Output of a DFT surrogate for known or invented materials

an ML model of the study of a defect (r²SCAN, against HSE06's band edges) run on Ag3AsS4 in Pmn21, interstitial Ti (remark: further charges may be stable) finished: ΔHf of the defect at EF = E_VBM + Eg/2 in its most favorable growth limit = 2.94 eV